# Neural-network predictions (not simulated directly)

crystal, theory, remark, ε(0)
amorphous Al₀.₅₁Si₀.₄₉OxNy (N/(N+O) = 0.18), ML-DFT (r2SCAN), a learned potential made the glass, 6.91
amorphous C12Ge3Se85, ML-DFT (r2SCAN), a learned potential made the glass, 7.7
amorphous Si₀.₈₈N₀.₁₂ (ρ = 2.416 g/cm³), ML-DFT (r2SCAN), a learned potential made the glass, 17.0
amorphous Ta oxynitride with 77% N, ML-DFT (r2SCAN), a learned potential made the glass, 26.2
amorphous Al₀.₆₁Ti₀.₂₃Sr₀.₁₆O₁.₅₃₅, ML-DFT (r2SCAN), a learned potential made the glass, 11.8
amorphous Hf₀.₄₇Zr₀.₂₉Al₀.₂₄O₁.₈₈, ML-DFT (r2SCAN), a learned potential made the glass, 18.2
amorphous Si₀.₅₇Al₀.₂₈Y₀.₁₅O₁.₇₈₅, ML-DFT (r2SCAN), a learned potential made the glass, 6.61
amorphous Si₀.₉₄Sc₀.₀₆OxNy (N/(N+O) = 0.66), ML-DFT (r2SCAN), a learned potential made the glass, 7.7
amorphous Zr₀.₅₃Si₀.₃₁Bi₀.₁₆O₁.₉₂, ML-DFT (r2SCAN), a learned potential made the glass, 15.9
amorphous Hf55Al25Si20 oxynitride with 19% N, ML-DFT (r2SCAN), a learned potential made the glass, 14.4
amorphous Si₀.₄₄B₀.₃₃N₀.₂₃ (ρ = 2.170 g/cm³), ML-DFT (r2SCAN), a learned potential made the glass, 14.5
amorphous Si71Zr16Ge13 oxide, ML-DFT (r2SCAN), a learned potential made the glass, 5.32
amorphous Zn44W28Al24Sb4 oxide, ML-DFT (r2SCAN), a learned potential made the glass, 11.0
amorphous Ge₀.₆₁Zr₀.₂₂Te₀.₁₇O₂, ML-DFT (r2SCAN), a learned potential made the glass, 10.4
amorphous In₀.₆₇Mg₀.₁₄Zn₀.₁₂Hf₀.₀₇O₁.₄₀₅, ML-DFT (r2SCAN), a learned potential made the glass, 15.7
amorphous As₁₀Ga₃₉Si₅₁, ML-DFT (r2SCAN), a learned potential made the glass, 16.5
amorphous Sr₀.₅₅In₀.₄₅O₁.₂₂₅, ML-DFT (r2SCAN), a learned potential made the glass, 14.0
amorphous Sr₀.₅₈Hf₀.₄₂O₁.₄₂, ML-DFT (r2SCAN), a learned potential made the glass, 14.6
amorphous H₄₃Mg₁₆Si₄₁ (ρ = 2.154 g/cm³), ML-DFT (r2SCAN), a learned potential made the glass, 12.3
amorphous Zr₀.₃₂Hf₀.₂₉Al₀.₂₄Nb₀.₁₅O₁.₉₅₅, ML-DFT (r2SCAN), a learned potential made the glass, 18.8
amorphous Si66Y25Al9 oxynitride with 47% N, ML-DFT (r2SCAN), a learned potential made the glass, 10.5
amorphous Sn₀.₄₈P₀.₃₃Ga₀.₁₄In₀.₀₅O₂.₀₇, ML-DFT (r2SCAN), a learned potential made the glass, 10.0
amorphous As₂₉S₁₁Te₆₀, ML-DFT (r2SCAN), a learned potential made the glass, 26.1
amorphous Al45Ti42Zn13 oxide, ML-DFT (r2SCAN), a learned potential made the glass, 16.7